Approximate values from a learned model (not simulated directly).

[ML-r2SCAN with HSE06 band edges] InP(001)–ZrGe interface (remark: this method failed a lab check): n-type barrier height = 0.31 eV
[ML-r2SCAN with HSE06 band edges] RhGa on GaN(10-10) (remark: this method failed a lab check): n-type barrier height = 1.16 eV
[ML-r2SCAN with HSE06 band edges] MoNi3 on ZnO(0001) (remark: this method failed a lab check): n-type barrier height = 0.14 eV
[ML-r2SCAN with HSE06 band edges] 4H-SiC(000-1)–VPd2 interface (remark: this method failed a lab check): n-type barrier height = 1.17 eV
[ML-r2SCAN with HSE06 band edges] F-terminated diamond(111)–LaZn5 interface (remark: this method failed a lab check): n-type barrier height = 0.31 eV
[ML-r2SCAN with HSE06 band edges] InP(001)–Ir2Si interface (remark: this method failed a lab check): n-type barrier height = 0.40 eV
[ML-r2SCAN with HSE06 band edges] Si(111)–Ta3B4 interface, with Y segregated at the interface (remark: this method failed a lab check): n-type barrier height = 0.36 eV
[ML-r2SCAN with HSE06 band edges] Si(110)–ScNi interface, with B segregated at the interface (remark: this method failed a lab check): n-type barrier height = 0.39 eV
[ML-r2SCAN with HSE06 band edges] GaN(0001)–LaPd5 interface (remark: this method failed a lab check): n-type barrier height = 0.97 eV
[ML-r2SCAN with HSE06 band edges] AlGaN2(10-10)–W interface (remark: this method failed a lab check): n-type barrier height = 1.73 eV
[ML-r2SCAN with HSE06 band edges] Si(110)–Ti5Sn3 interface, with Te segregated at the interface (remark: this method failed a lab check): n-type barrier height = 0.22 eV
[ML-r2SCAN with HSE06 band edges] YZn3 on 3C-SiC(110) (remark: this method failed a lab check): n-type barrier height = 0.69 eV
[ML-r2SCAN with HSE06 band edges] TaC on SiGe(110) (remark: this method failed a lab check): n-type barrier height = 0.60 eV
[ML-r2SCAN with HSE06 band edges] Zr3Ir on InGaP2(001) (remark: this method failed a lab check): n-type barrier height = 0.67 eV
[ML-r2SCAN with HSE06 band edges] Sc2Pt on 6H-SiC(000-1) (remark: this method failed a lab check): n-type barrier height = 1.00 eV
[ML-r2SCAN with HSE06 band edges] YSe on GaN(0001) (remark: this method failed a lab check): n-type barrier height = 0.74 eV